Machine-learning estimates for known or invented materials (not calculations):

- La2MgMnC (space group P-62m), (10-10)-oriented surface: an ML model of the study of adsorption in HSE06 (starting from r²SCAN's structures) hydrogen adsorption energy calculated with the HSE06 hybrid functional -0.9 eV
- CrAu6Al2 (space group Fmmm), (010) surface: an ML model of the study of adsorption in HSE06 (starting from r²SCAN's structures) hydrogen adsorption energy calculated with the HSE06 hybrid functional 0.2 eV
- KLiCaSiS4 (space group P21), temperature: 300: ML-DFT-r2SCAN isotope-pure κ_ph at T = 300 K, averaged over directions (BTE, r2SCAN) 1.1 W/m-K
- LiRhO2(0001)/silicon(100) heterostructure: ML-r²SCAN+rVV10 with HSE06 band edges valence band lineup (LiRhO2 measured from Si) -1.4 eV
- glassy Fe0.39Ta0.06B0.55: ML-DFT-r2SCAN (remark: a learned potential made the glass) energy of formation ΔE_f 0.0 eV/atom
- amorphous Sb76Sc20Sr4 oxide: an ML model of a learned potential density ρ 4.3 g cm⁻³
- RbGaMo2O8 (space group P21/c): ML-DFT-r2SCAN formation enthalpy -2.2 eV/atom
- Sr2Zn2Sb3 (space group C2/m), point defect Vac_Sb: ML-DFT-HSE06 (remark: further charges may be stable) (0/1-) defect level above the top of the valence band 0.3 eV
- Pd2B in contact with silicon(111), with segregated Ca: ML-r²SCAN with HSE06 band edges (remark: this method failed a lab check) electron barrier height 0.5 eV
- Lu3Ga2Al3O12 garnet: ML-DFT-HSE06 electronic dielectric constant 3.5
- In0.5625Al0.4375As0.625P0.375/In0.125Al0.75Ga0.125As0.6875Sb0.3125 interface, (001) orientation, at the in-plane lattice constant of GaP0.3125Sb0.6875: ML-HSE06+SOC (remark: this method failed a lab check) conduction band lineup (In0.125Al0.75Ga0.125As0.6875Sb0.3125 measured from In0.5625Al0.4375As0.625P0.375) 0.4 eV
- GaAs0.875Sb0.125/In0.5625Al0.4375As0.125P0.875 on AlAs(001): ML-HSE06+SOC (remark: this method failed a lab check) valence band lineup (GaAs0.875Sb0.125 measured from In0.5625Al0.4375As0.125P0.875) 0.8 eV